Estimated by a model fitted to DFT

tetragonal GeO2, complex of a vacancy on the Ge sublattice and the Be-on-Ge substitution at nearest-neighbour separation | estimated HSE06 (remark: shallow levels aren't counted) | -2/-3 thermodynamic level below the CBM: 1.55 eV
monoclinic ZrO2, Ga at a site normally held by O in the first coordination shell of the Ga_Zr substitutional defect | surrogate HSE06 (remark: shallow levels aren't counted) | +2/0 transition level relative to the CBM (downward): 2.19 eV
hexagonal La2O3, carbon in place of one oxygen atom paired with an extra, interstitial sodium atom | estimated HSE06 (remark: shallow levels aren't counted) | energy of the +3/+1 transition below the conduction band bottom: 2.48 eV
wurtzite BeO in P63mc, Be_O-Y_Be pair | ML-HSE06 (remark: shallow levels aren't counted) | -1/-2 level below the conduction band minimum: 2.43 eV
diamond cubic Si in Fd-3m, first-neighbour pair formed by Au occupying one Si site and Pt on the Si sublattice | estimated HSE06 (remark: shallow levels aren't counted) | transition level below conduction band (+1/0): 0.83 eV
HfZrO4 in Pc, Na on the Hf site paired with Y at a Zr site, an ordered alloy | ML-HSE06 (remark: shallow levels aren't counted) | transition level below conduction band (+2/+1): 5.16 eV
InGaZnO4 in P2/m, Ge on Ga's site next to Te on O's site, an ordered alloy | ML-estimated HSE06 (remark: shallow levels aren't counted) | depth of the +5/+3 level below the CBM: 2.93 eV
tungstenite (WS2) in P63/mmc, substitutional As on the S site in the first coordination shell of one Ti atom in place of a host W atom | ML-HSE06 (remark: shallow levels aren't counted) | transition level below conduction band (-1/-2): 0.56 eV
germanium, Si_Ge substitution next to a Mn_i interstitial | ML-estimated HSE06 (remark: shallow levels aren't counted) | transition level below conduction band (+2/+1): 0.58 eV
monoclinic HfO2 in P21/c, substitutional N on the O sublattice next to a N atom at an interstitial site | estimated HSE06 (remark: shallow levels aren't counted) | -2/-4 thermodynamic level below the CBM: 1.69 eV